orthorhombic calcium zirconate (CaZrO<sub>3</sub>) [Pnma] / ML-r²SCAN / average linear thermal expansion coefficient at room temperature: 8.4 ×10⁻⁶ K⁻¹
InSbO3 [Pnma], neutral Sb vacancy, Sb-rich / ML-r²SCAN / ΔE<sub>f</sub>: 4.57 eV
Ca(ClO2)2 [Ccce] / ML-r²SCAN / hole effective mass m<sub>h</sub>*: 2.91 m₀
monoclinic PtCuSbSe<sub>3</sub> [C2] / ML-r²SCAN / shear modulus G: 26.1 GPa
non-crystalline 54.1Al<sub>2</sub>O<sub>3</sub>–26.1La<sub>2</sub>O<sub>3</sub>–19.8SiO<sub>2</sub> (mol%) / ML-r²SCAN (remark: a learned potential made the glass) / estimated E<sub>g</sub> (with band tails): 4.23 eV
R-3m Sb(0001) on Cmce Bi2TeO6(111) / ML-r2SCAN+rVV10 with HSE06 band edges (remark: this method failed a lab check) / φ<sub>Bn</sub>: 0.29 eV
Ti4V4Ga3Si [Pm] / ML-r²SCAN / bulk modulus B: 131 GPa
InVO<sub>4</sub>(011) [Cmcm]/HfO<sub>2</sub>(111) [Fm-3m] stack / ML-r2SCAN+rVV10 with HSE06 band edges / valence band offset (InVO<sub>4</sub> relative to HfO<sub>2</sub>): -0.84 eV